Formula  Symmetry  Method  Remark  Highest optical phonon frequency at Γ [cm⁻¹]
CrNNa₃O₃  Pmn2₁  ML-DFT-r2SCAN  without LO-TO splitting  1025
Tl2LaBr5  Pnma  ML-r2SCAN+rVV10  without LO-TO splitting  161
Ca2PtScS6  R-3m  ML-DFT-r2SCAN  without LO-TO splitting  389
Ca₃P₂S₈  P-3m1  ML-r2SCANh  without LO-TO splitting  631
GeO₅SnZn  C2/c  ML-DFT-r2SCAN  without LO-TO splitting  848
GaO₆Sr₂W  R-3  ML-r2SCAN+U  without LO-TO splitting  837
SrAuSn  P2/m  ML-DFT-r2SCAN  without LO-TO splitting  157
La₂Ni₂S₅  Cmc2₁  ML-DFT-r2SCAN  without LO-TO splitting  356
O₁₂Sc₆Te  R-3  ML-DFT-r2SCAN  without LO-TO splitting  763
Mn₃O₈Pb  P6₃mc  ML-r2SCAN+U  without LO-TO splitting  721
OsPt₁₅Se₁₆  Fmm2  ML-r2SCAN+rVV10  without LO-TO splitting  299
Cd₂MnSe₄Zn  C2/m  ML-DFT-r2SCAN  without LO-TO splitting  218
silver metaborate (AgBO₂)  C2/m  ML-DFT-r2SCAN  without LO-TO splitting  1470
Al4B6O15  R3  ML-DFT-r2SCAN  without LO-TO splitting  1480
YInSeS  R3m  ML-r2SCAN+rVV10  without LO-TO splitting  250
germanium carbide (GeC)  F-43m  ML-DFT-r2SCAN  without LO-TO splitting  731
Be₂MnP₆S₂₁  P4mm  ML-r2SCAN+rVV10  without LO-TO splitting  712
Si6As8Se3  P31m  ML-r2SCAN+rVV10  without LO-TO splitting  474
Ag₄O₄SSe  P2₁3  ML-DFT-r2SCAN  without LO-TO splitting  1122
CuLa₃O₆  Cmc2₁  ML-DFT-r2SCAN  without LO-TO splitting  579
LiNH2  Fddd  ML-DFT-r2SCAN  without LO-TO splitting  3477
Ca₈O₂₄Si₄TiZr₃  Pm-3m  ML-PBE0  without LO-TO splitting  947
triphosphorus pentanitride (P₃N₅)  Imm2  ML-DFT-r2SCAN  without LO-TO splitting  1268
BeGa₂Se₄  I-42m  ML-DFT-r2SCAN  without LO-TO splitting  493
B₂C₃Cr₁₂U₃  P31m  ML-DFT-r2SCAN  without LO-TO splitting  723
HfIn₂La₆O₁₅Sc₂  Imm2  ML-DFT-r2SCAN  without LO-TO splitting  690
Bi5SeS4  R-3m  ML-DFT-r2SCAN  without LO-TO splitting  234
Mo₅Ni₃Sc₃Si₅  P-62m  ML-DFT-r2SCAN  without LO-TO splitting  433
AlBa₆GaNi₂O₁₃Pd  Pnnm  ML-DFT-r2SCAN  without LO-TO splitting  766
Ba₇CaO₈₈Ta₃₂  P312  ML-DFT-r2SCAN  without LO-TO splitting  933
PbGe3TeSe3  Pm-3m  ML-r2SCAN+rVV10  without LO-TO splitting  148
Ga₂Sr₂Te₅  Pbca  ML-r2SCAN+rVV10  without LO-TO splitting  235